amorphous Al42.4O45.5N12.1; ML-r²SCAN+rVV10 (remark: a learned potential made the glass); ΔE_form -2.78 eV atom⁻¹
amorphous magnesium-silicon-selenium (26 at.% Mg, 7 at.% Si and 67 at.% Se); ML-r²SCAN+rVV10 (remark: a learned potential made the glass); ΔE_form -0.72 eV atom⁻¹
amorphous niobium-arsenic-selenium (19 at.% Nb, 19 at.% As and 62 at.% Se); ML-r²SCAN+rVV10 (remark: a learned potential made the glass); ΔE_form -0.38 eV atom⁻¹
amorphous Al13.7Si13Y11.4O58.1N3.7; ML-r²SCAN+rVV10 (remark: a learned potential made the glass); ΔE_form -3.21 eV atom⁻¹
amorphous tungsten-boron-hydrogen (12 at.% W, 64 at.% B and 24 at.% H, ρ = 2.428 g/cm³); ML-r²SCAN+rVV10 (remark: a learned potential made the glass); ΔE_form 0.18 eV atom⁻¹
amorphous aluminum-tellurium-selenium (6 at.% Al, 15 at.% Te and 79 at.% Se); ML-r²SCAN+rVV10 (remark: a learned potential made the glass); ΔE_form -0.01 eV atom⁻¹
amorphous Hf42La35Ta15Ba8 oxide; ML-r²SCAN+rVV10 (remark: a learned potential made the glass); ΔE_form -3.64 eV atom⁻¹
amorphous Ca57Si43 oxide; ML-r²SCAN+rVV10 (remark: a learned potential made the glass); ΔE_form -3.24 eV atom⁻¹
amorphous cobalt-molybdenum-boron (46 at.% Co, 6 at.% Mo and 48 at.% B); ML-r²SCAN (remark: a learned potential made the glass); ΔE_form -0.04 eV atom⁻¹
amorphous cobalt-iron-zirconium-boron (60 at.% Co, 22 at.% Fe, 8 at.% Zr and 10 at.% B); ML-r²SCAN (remark: a learned potential made the glass); ΔE_form 0.00 eV atom⁻¹
amorphous B36.2Te3.1O60.6; ML-r²SCAN+rVV10 (remark: a learned potential made the glass); ΔE_form -2.42 eV atom⁻¹
amorphous Al32B4.8Y3.2O60; ML-r²SCAN+rVV10 (remark: a learned potential made the glass); ΔE_form -3.20 eV atom⁻¹
amorphous Si32.7Al4.9O41.8N20.6; ML-r²SCAN+rVV10 (remark: a learned potential made the glass); ΔE_form -2.26 eV atom⁻¹
HfO2/ZrO2-doped GeO2 glass (8 mol% HfO2 and 6 mol% ZrO2); ML-r²SCAN+rVV10 (remark: a learned potential made the glass); ΔE_form -1.96 eV atom⁻¹
amorphous Mg44Al33P23 oxide; ML-r²SCAN+rVV10 (remark: a learned potential made the glass); ΔE_form -2.97 eV atom⁻¹
amorphous Sn20.1Ge9.2Ga4.8O65.9; ML-r²SCAN+rVV10 (remark: a learned potential made the glass); ΔE_form -1.74 eV atom⁻¹
amorphous iron-tantalum-boron (64 at.% Fe, 24 at.% Ta and 12 at.% B); ML-r²SCAN (remark: a learned potential made the glass); ΔE_form 0.08 eV atom⁻¹
amorphous Nb16Zr14.7O69.3; ML-r²SCAN+rVV10 (remark: a learned potential made the glass); ΔE_form -3.22 eV atom⁻¹
amorphous B18.3Si12.8Al11.5O32.2N25.3; ML-r²SCAN+rVV10 (remark: a learned potential made the glass); ΔE_form -1.98 eV atom⁻¹
amorphous Si27.7Al7Y2.2O51.1N12; ML-r²SCAN+rVV10 (remark: a learned potential made the glass); ΔE_form -2.64 eV atom⁻¹
amorphous Hf12.2W11.6La6.7O69.4; ML-r²SCAN+rVV10 (remark: a learned potential made the glass); ΔE_form -3.09 eV atom⁻¹
amorphous nickel-carbon-nitrogen-hydrogen (15 at.% Ni, 64 at.% C, 13 at.% N and 8 at.% H, ρ = 3.173 g/cm³); ML-r²SCAN+rVV10 (remark: a learned potential made the glass); ΔE_form 0.40 eV atom⁻¹
amorphous yttrium-silicon-hydrogen (19 at.% Y, 57 at.% Si and 24 at.% H, ρ = 2.152 g/cm³); ML-r²SCAN+rVV10 (remark: a learned potential made the glass); ΔE_form -0.21 eV atom⁻¹
amorphous Sn59Hf24In17 oxide; ML-r²SCAN+rVV10 (remark: a learned potential made the glass); ΔE_form -2.23 eV atom⁻¹